Crystal, Symmetry, Theory, Remark, Result
cubic Pb(111) on a tetragonal AgInS2(110) substrate, -, ML-r2SCAN+rVV10 with HSE06 band edges, this method failed a lab check, electron barrier height 0.22 eV
monoclinic SnZn5P12O36 (100), C2/m, ML-r²SCAN, -, valence band maximum below the vacuum level 7.05 eV